Estimates for ideal, clean interfaces

Within ML-r²SCAN+rVV10, PdP2O6 (010) (Pmna)/PrOI (001) (P4/nmm) is found to have a work of separation W_sep of 0.18 J/m².